Source of all values: a machine-learned model estimating the named method's output, not calculations or measurements. Some random noise has been added.

For a system consisting of carbon at an interstitial site in the interfacial region of Tl (hcp)/Ge (111) (remark: an idealized interface), the ML-predicted r²SCAN interface segregation energy is -1.17 eV.
[ML-predicted r²SCAN] The bulk-to-interface segregation energy for an interface between amorphous CaO and Si (001) containing an extra niobium atom between lattice sites (remark: an idealized interface; a learned potential made the glass) is 0.4 eV.
We report the ML-predicted r²SCAN best-site segregation energy for aluminum on a host lattice site at the interface of amorphous HfSiO₄ on Si (001) (remark: an idealized interface; a learned potential made the glass) as about -1.15 eV.
For reference, the ML-predicted r²SCAN segregation energy (minimum dopant energy over interface sites minus its energy within the semiconductor) for bismuth substituting for Si located at the Si (110)/CuAl boundary (remark: an idealized interface) is -1.01 eV.
The energy of segregation (dopant at the optimal interface site minus dopant in the semiconductor) that ML-predicted r²SCAN assigns to zinc on the Si sublattice at the buried interface of V₂H-covered Si (001) (remark: an idealized interface) is -1.6 eV.
Applied to substitutional zinc at the interface of Si (001) with an overlayer of La (remark: an idealized interface), ML-predicted r²SCAN gives the bulk-to-interface transfer energy (dopant energy at the best interface site minus that in the semiconductor) as -2.3 eV.
For a system consisting of one cobalt atom in an interstitial position at an interface site in the amorphous TiZrO₄/Ge (001) stack (remark: an idealized interface; a learned potential made the glass), the ML-predicted r²SCAN energy of segregation (dopant at the optimal interface site minus dopant in the semiconductor) is -0.3 eV.
Going by ML-predicted r²SCAN, the best-site segregation energy (interface minus semiconductor interior) for substitutional antimony at the buried interface of Ir₂Si-covered Ge (110) (remark: an idealized interface) should be -1.3 eV.
Result for the tin-on-Si substitution at the Si (111) face beneath a layer of Rh₂Si (Co2Si type) (remark: an idealized interface), ML-predicted r²SCAN level, dopant segregation energy: about -0.6 eV.
